Surrogate-model predictions

Crystal & Theory & Remark & Work of separation W$_{sep}$ [J m⁻²] \\
\hline
cubic Ir(111) on hexagonal CdS(10-10) & surrogate r2SCAN+rVV10 & this method failed a lab check: work of separation & 1.68 \\
hexagonal Nd(0001) on rhombohedral B$_6$P(10-11) & surrogate r2SCAN+rVV10 & this method failed a lab check: work of separation & 3.51 \\
Fm-3m Ca(111) on Pa-3 PdSb2(100) & surrogate r2SCAN+rVV10 & - & 2.02 \\
hexagonal Tc(0001) on orthorhombic ZrGe$_2$(001) & surrogate r2SCAN+rVV10 & - & 3.34 \\
Zr(0001)/B-terminated Ta$_2$B(001) & surrogate r2SCAN+rVV10 & this method has passed no lab check, and failed one on pairs that react & 4.6 \\
tetragonal IrO$_2$(101) on cubic YSb(100) & surrogate r2SCAN+rVV10 & - & 2.46 \\
tetragonal WSi$_2$(110) on orthorhombic ZnGeN$_2$(010) & surrogate r2SCAN+rVV10 & this method failed a lab check: work of separation & 2.37 \\
cubic Fe$_4$N(100) on cubic YMg(100) & surrogate r2SCAN+rVV10 & - & 2.83 \\
cubic MgAu(110) on cubic NdMg$_2$(110) & surrogate r2SCAN+rVV10 & - & 1.84 \\
hexagonal WC(10-10) on cubic ScNiBi(110) & surrogate r2SCAN+rVV10 & this method failed a lab check: work of separation & 2.85 \\
cubic Ag(110) on orthorhombic RuP$_2$(010) & surrogate r2SCAN+rVV10 & this method failed a lab check: work of separation & 1.74 \\
orthorhombic CuTe(001) on tetragonal Na$_2$HgO$_2$(001) & surrogate r2SCAN+rVV10 & this method failed a lab check: work of separation & 0.23 \\
Fd-3m PrPt2(100) on Pnma Cr3C2(001) & surrogate r2SCAN+rVV10 & - & 3.86 \\
cubic LaMg$_2$(111) on rhombohedral MgAl$_2$Se$_4$(0001) & surrogate r2SCAN+rVV10 & this method failed a lab check: work of separation & 0.46 \\
trigonal PdTe$_2$(0001) on trigonal BaMg$_2$Sb$_2$(0001) & surrogate r2SCAN+rVV10 & this method failed a lab check: work of separation & 0.65 \\
I4/mmm Gd2BiO2(001) on Cmcm ZrSi(010) & surrogate r2SCAN+rVV10 & - & 2.24 \\
TiSi$_2$(010) (Cmcm) on cubic Co$_2$FeAl(100) & surrogate r2SCAN+rVV10 & - & 4.64 \\
hexagonal Cd(10-11) on cubic ThGe(100) & surrogate r2SCAN+rVV10 & - & 1.58 \\
tetragonal CuGaS$_2$(101) on rhombohedral RbLuSe$_2$(10-14) & surrogate r2SCAN+rVV10 & - & 0.6 \\
hexagonal Sr(10-11) on cubic Al(110) & surrogate r2SCAN+rVV10 & - & 1.68 \\
rhombohedral As(0001) on tetragonal RuO$_2$(100) & surrogate r2SCAN+rVV10 & - & 0.7 \\
I4/mmm TiAl3(001) on Amm2 SrNb6O16(010) & surrogate r2SCAN+rVV10 & this method failed a lab check: work of separation & 2.28 \\
cubic LaZn(111) on orthorhombic W$_2$C(010) & surrogate r2SCAN+rVV10 & - & 3.56 \\
Cr(110) on MgB2(10−11) (aluminium diboride structure) & surrogate r2SCAN+rVV10 & this method has passed no lab check, and failed one on pairs that react & 4.04 \\